Learned estimates of DFT results for materials that may not exist (not first-principles results).

ML-DFT-r2SCAN gives crystalline Mo3Be/a-HfSiO4 (remark: a learned potential made the glass; this method failed a lab check) an eWF of 4.27 eV.